Estimates from a network trained on simulations for real and hypothetical materials.

Crystal & Functional & Remark & φ$_{Bn}$ [eV] \\
\hline
cubic Ni$_3$Si(100)/monoclinic SnNb$_2$O$_6$(100) & ML-r2SCAN+rVV10 with HSE06 band edges & this method failed a lab check & 0.74 \\
hexagonal ThNi$_2$(10-11)/tetragonal WO$_3$(001) & ML-r2SCAN+rVV10 with HSE06 band edges & this method failed a lab check & -0.96 \\
cubic MgAg(100)/rhombohedral TlBiS$_2$(10-14) & ML-r2SCAN+rVV10 with HSE06 band edges & this method failed a lab check & -0.48 \\
P4/mmm TaRu(101) on P41212 SiO2(001) & ML-r2SCAN+rVV10 with HSE06 band edges & this method failed a lab check & 3.06 \\
cubic Nb(111)/rhombohedral Ba$_2$NF(0001) & ML-r2SCAN+rVV10 with HSE06 band edges & this method failed a lab check & 0.90 \\
hexagonal Ti$_2$GaN(10-10)/rhombohedral B$_6$O(0001) & ML-r2SCAN+rVV10 with HSE06 band edges & this method failed a lab check & 0.17 \\
cubic Al(111)/cubic PbS(100), coincidence cell 2 & ML-r2SCAN+rVV10 with HSE06 band edges & this method failed a lab check & -0.21 \\
cubic Al(111)/trigonal CaMg$_2$N$_2$(0001) & ML-r2SCAN+rVV10 with HSE06 band edges & this method failed a lab check & 1.88 \\
hexagonal YGa$_2$(0001)/orthorhombic PbZrO$_3$(001) & ML-r2SCAN+rVV10 with HSE06 band edges & this method failed a lab check & 0.01 \\
cubic MgCu$_2$(100)/orthorhombic InGaN$_2$(100) [wurtzite (11-20)] & ML-r2SCAN+rVV10 with HSE06 band edges & this method failed a lab check & 0.24 \\
Im-3m Ta(110) on Pnma SrHfO3(001) & ML-r2SCAN+rVV10 with HSE06 band edges & this method failed a lab check & 1.18 \\
tetragonal In(101)/trigonal Ho$_2$O$_2$Se(0001) & ML-r2SCAN+rVV10 with HSE06 band edges & this method failed a lab check; 4f levels left out & 1.29 \\
cubic TiW(110) [bcc (110)]/orthorhombic La$_2$TiO$_5$(010) & ML-r2SCAN+rVV10 with HSE06 band edges & this method failed a lab check & 0.83 \\
monoclinic MoO$_2$(10-1)/orthorhombic ScAlO$_3$(100) & ML-r2SCAN+rVV10 with HSE06 band edges & this method failed a lab check & 3.14 \\
Pm-3m AuZn(110) on I4/mmm CaO2(001) & ML-r2SCAN+rVV10 with HSE06 band edges & this method failed a lab check & 3.24 \\
cubic VN(100)/tetragonal BaSrTi$_2$O$_6$(110) [perovskite (100)] & ML-r2SCAN+rVV10 with HSE06 band edges & this method failed a lab check & 0.18 \\
Pm-3m TmMg(111) on R-3m Ba3As2O8(0001) & ML-r2SCAN+rVV10 with HSE06 band edges & this method failed a lab check; 4f levels left out & 0.53 \\
cubic Ag(110)/tetragonal ZnSnSb$_2$(100) & ML-r2SCAN+rVV10 with HSE06 band edges & this method failed a lab check & 0.37 \\
Fm-3m Ag(111) on P-6m2 GaSe(0001) & ML-r2SCAN+rVV10 with HSE06 band edges & this method failed a lab check & 0.31 \\
cubic ZrIr$_3$(110)/orthorhombic AlGaN$_2$(100) [wurtzite (11-20)] & ML-r2SCAN+rVV10 with HSE06 band edges & this method failed a lab check & 2.15 \\
trigonal Ti$_6$O(0001)/cubic NdN(100) & ML-r2SCAN+rVV10 with HSE06 band edges & this method failed a lab check; 4f levels left out & -0.50 \\
Fm-3m Ir2P(100) on P63/mmc Zr2N2S(0001) & ML-r2SCAN+rVV10 with HSE06 band edges & this method failed a lab check & 0.13 \\
Pm-3m SmRh(100) on P63/mmc WSe2(0001) & ML-r2SCAN+rVV10 with HSE06 band edges & this method failed a lab check; 4f levels left out & 0.60 \\
cubic NdTe(100)/cubic GaSb(111)A & ML-r2SCAN+rVV10 with HSE06 band edges & this method failed a lab check; 4f levels left out & 0.44 \\
hexagonal TaSi$_2$(0001)/tetragonal BaAu$_2$O$_4$(110) & ML-r2SCAN+rVV10 with HSE06 band edges & this method failed a lab check & 1.09 \\
cubic CuS$_2$(110)/orthorhombic YScO$_3$(001), coincidence cell 2 & ML-r2SCAN+rVV10 with HSE06 band edges & this method failed a lab check & 4.41 \\
cubic Al(111)/tetragonal Sr$_4$P$_2$O(001), coincidence cell 2 & ML-r2SCAN+rVV10 with HSE06 band edges & this method failed a lab check & 0.46 \\
tetragonal MnPt(101)/orthorhombic Ca$_2$Ge(001) & ML-r2SCAN+rVV10 with HSE06 band edges & this method failed a lab check & 0.57 \\
Pm-3m TbZn(110) on P-3m1 BaMg2P2(0001) & ML-r2SCAN+rVV10 with HSE06 band edges & this method failed a lab check; 4f levels left out & 0.14 \\
hexagonal Ta$_2$GaC(0001)/hexagonal BeO(10-10) & ML-r2SCAN+rVV10 with HSE06 band edges & this method failed a lab check & 4.77 \\
Fm-3m HfB12(110) on P4/ncc Sr3SiO5(110) & ML-r2SCAN+rVV10 with HSE06 band edges & this method failed a lab check & 2.61 \\
hexagonal ZrB$_2$(10-11)/orthorhombic FeSe$_2$(010) & ML-r2SCAN+rVV10 with HSE06 band edges & this method failed a lab check & 1.22 \\